Surrogate-model predictions

[estimated r2SCAN+rVV10] P6/mmm ZrB2(11-20) on P-31m PbSb2O6(10-12) (remark: this method failed a lab check: work of separation): work of separation (WoS) = 3.48 J m⁻²
[estimated r2SCAN+rVV10] NdScO₃(101) [Pnma] covered by ScAl₃(100) [Pm3̄m] (remark: this method failed a lab check: work of separation): work of separation (WoS) = 1.83 J m⁻²
[estimated r2SCAN+rVV10] ZnO₂H₂(101) [P2₁2₁2₁] covered by Mo₂C(010) [Pbcn] (remark: this method failed a lab check: work of separation): work of separation (WoS) = 1.6 J m⁻²
[estimated r2SCAN+rVV10] NbAs(103) [I4₁md] covered by HoRh(100) [Pm3̄m]: work of separation (WoS) = 3.27 J m⁻²
[estimated r2SCAN+rVV10] CeO₂(111) [Fm3̄m] covered by PbTi₃O₇(101) [P2₁/m]: work of separation (WoS) = 1.16 J m⁻²
[estimated r2SCAN+rVV10] Ti₅Al₂C₃(0001) [R3̄m] covered by MnIr(112) [P4/mmm]: work of separation (WoS) = 4.56 J m⁻²
[estimated r2SCAN+rVV10] WS₂(0001) [P6₃/mmc] covered by Y₃Ge₅(010) [Fdd2] (remark: this method failed a lab check: work of separation): work of separation (WoS) = 0.51 J m⁻²
[estimated r2SCAN+rVV10] Cr₅B₃(112) [I4/mcm] covered by Fe(110) [Im3̄m]: work of separation (WoS) = 5.3 J m⁻²
[estimated r2SCAN+rVV10] Ru(101̄0) [P6₃/mmc] covered by YGe(001) [Cmcm]: work of separation (WoS) = 3.38 J m⁻²
[estimated r2SCAN+rVV10] RhSi(110) [P2₁3] covered by Co₂B(101) [I4/mcm]: work of separation (WoS) = 4.15 J m⁻²
[estimated r2SCAN+rVV10] Pt(110) [Fm3̄m] covered by HfIr₃(100) [Pm3̄m]: work of separation (WoS) = 5.47 J m⁻²
[estimated r2SCAN+rVV10] NiS(022̄1) [R3m] covered by PrMg(100) [Pm3̄m]: work of separation (WoS) = 3.23 J m⁻²
[estimated r2SCAN+rVV10] Bi₂SiO₅(110) [Cmc2₁] covered by Mo₂B(001) [I4/mcm] (remark: this method failed a lab check: work of separation): work of separation (WoS) = 2.31 J m⁻²
[estimated r2SCAN+rVV10] Zr(0001)/Al-ended γ-LiAlO2-type LiAlO₂(101) interface (remark: this method failed a lab check: a work of adhesion's change between two substrates): interfacial cleavage energy = 2.36 J m⁻²
[estimated r2SCAN+rVV10] NbIr₃(100) [Pm3̄m] covered by CoGa₃(100) [P4₂/mnm]: work of separation (WoS) = 4.75 J m⁻²
[estimated r2SCAN+rVV10] Fm-3m TbTe(100) on Fm-3m KCl(110) (remark: this method failed a lab check: work of separation): work of separation (WoS) = 0.35 J m⁻²
[estimated r2SCAN+rVV10] TiTe₂(0001) [P3̄m1] covered by LuMg(100) [Pm3̄m]: work of separation (WoS) = 1.92 J m⁻²
[estimated r2SCAN+rVV10] Pt(100) [Fm3̄m] covered by ThN(100) [Fm3̄m]: work of separation (WoS) = 4.14 J m⁻²
[estimated r2SCAN+rVV10] Pd(111) [Fm3̄m] covered by TbHg(110) [Pm3̄m]: work of separation (WoS) = 3.76 J m⁻²
[estimated r2SCAN+rVV10] Nb₅Ge₃(211) [I4/mcm] covered by Be(0001) [P6₃/mmc]: work of separation (WoS) = 3.39 J m⁻²
[estimated r2SCAN+rVV10] Sr₂PdO₃(001) [Immm] covered by Fe(110) [Im3̄m] (remark: this method failed a lab check: work of separation): work of separation (WoS) = 0.78 J m⁻²
[estimated r2SCAN+rVV10] Th₃N₄(0001) [R3̄m] covered by Cu(111) [Fm3̄m] (remark: this method failed a lab check: work of separation): work of separation (WoS) = 1.7 J m⁻²
[estimated r2SCAN+rVV10] ZrGe₂(010) [Cmcm] covered by LuIr₂(111) [Fd3̄m]: work of separation (WoS) = 3.82 J m⁻²
[estimated r2SCAN+rVV10] Pm-3m Po(100) on I4/mmm TiAl3(001): work of separation (WoS) = 1.86 J m⁻²
[estimated r2SCAN+rVV10] LaPt₂(110) [Fd3̄m] covered by Pt(110) [Fm3̄m]: work of separation (WoS) = 4.39 J m⁻²
[estimated r2SCAN+rVV10] PdHg(101) [P4/mmm] covered by TmMg(100) [Pm3̄m]: work of separation (WoS) = 2.94 J m⁻²
[estimated r2SCAN+rVV10] LiCl(100) [Fm3̄m] covered by TiSi(110) [Pnma] (remark: this method failed a lab check: work of separation): work of separation (WoS) = 0.39 J m⁻²
[estimated r2SCAN+rVV10] Fm-3m Pb(111) on Pm-3m Cu3Au(111): work of separation (WoS) = 1.82 J m⁻²
[estimated r2SCAN+rVV10] Cu(111) [Fm3̄m] covered by MgAg(100) [Pm3̄m]: work of separation (WoS) = 2.33 J m⁻²
[estimated r2SCAN+rVV10] Sr₂Ge(001) [Pnma] covered by SrNbO₃(010) [Pnma] (remark: this method failed a lab check: work of separation): work of separation (WoS) = 1.49 J m⁻²
[estimated r2SCAN+rVV10] Si₂N₂O(010) [Cmc2₁] covered by RuO₂(100) [P4₂/mnm] (remark: this method failed a lab check: work of separation): work of separation (WoS) = 2.3 J m⁻²
[estimated r2SCAN+rVV10] NbGa₃(112) [I4/mmm] covered by HfSi(210) [Pnma]: work of separation (WoS) = 2.81 J m⁻²